Approximate values: calculated results with some random noise added.

For Va_Al-mediated Cr_Al diffusion in fcc Al (remark: The lowest form has the vacancy as far from the guest as the definition allows, so they may repel, and be kept together only by the definition), we find the approximate r²SCAN solute–vacancy pair binding energy (negative = repulsive) to be about 0.02 eV.
Density functional theory with approximate r²SCAN puts the solute–vacancy pair binding energy (negative = repulsive) for Va_Ta-mediated In_Ta diffusion in bcc Ta at 0.3 eV.
If approximate r²SCAN is used for Va_Ir-mediated Pt_Ir diffusion in fcc Ir, the resulting solute–vacancy pair binding energy (negative = repulsive) is about 0.2 eV.
Approximate r²SCAN | Va_Ag-mediated Ru_Ag diffusion in fcc Ag | solute–vacancy pair binding energy (negative = repulsive) | about 0.05 eV
Evaluating the solute–vacancy pair binding energy (negative = repulsive) for Ga migration by the vacancy mechanism in Mo (Im-3m, bcc, on Mo's site, paired with a vacancy of Mo) with approximate r²SCAN gives 0.24 eV.
Here the solute–vacancy pair binding energy (negative = repulsive) for Ti migration by the vacancy mechanism in Nb (Im-3m, bcc, on Nb's site, paired with a vacancy of Nb) is given by approximate r²SCAN as about 0.2 eV.
In the approximate r²SCAN description of Va_Cu-mediated Pd_Cu diffusion in fcc Cu, the solute–vacancy pair binding energy (negative = repulsive) is 0.02 eV.
For Pd migration by the vacancy mechanism in W (Im-3m, bcc, on W's site, paired with a vacancy of W), the approximate r²SCAN solute–vacancy pair binding energy (negative = repulsive) is about 0.61 eV.
Going by approximate r²SCAN, the solute–vacancy pair binding energy (negative = repulsive) for Mg migration by the vacancy mechanism in Ta (Im-3m, bcc, on Ta's site, paired with a vacancy of Ta) should be about 0.24 eV.
For Zn migration by the vacancy mechanism in Ag (Fm-3m, fcc, on Ag's site, paired with a vacancy of Ag), the solute–vacancy pair binding energy (negative = repulsive) at the approximate r²SCAN level of theory is 0.06 eV.
Next is vacancy-mediated vanadium diffusion on the Au sublattice in fcc Au, where approximate r²SCAN puts the solute–vacancy pair binding energy (negative = repulsive) at about 0.0 eV.
Question: For Cu migration by the vacancy mechanism in Nb (Im-3m, bcc, on Nb's site, paired with a vacancy of Nb), what is the solute–vacancy pair binding energy (negative = repulsive) in approximate r²SCAN? Answer: 0.33 eV.
Modelling Va_Mo-mediated Al_Mo diffusion in bcc Mo with approximate r²SCAN, one finds that the solute–vacancy pair binding energy (negative = repulsive) is about 0.16 eV.
Using approximate r²SCAN, we find that the solute–vacancy pair binding energy (negative = repulsive) for Va_Ta-mediated Cr_Ta diffusion in bcc Ta is about 0.26 eV.
Q: What is the approximate r²SCAN solute–vacancy pair binding energy (negative = repulsive) for Va_Ta-mediated Ti_Ta diffusion in bcc Ta? A: about 0.19 eV.
For a system consisting of Va_Nb-mediated Au_Nb diffusion in bcc Nb, the approximate r²SCAN solute–vacancy pair binding energy (negative = repulsive) is about 0.19 eV.
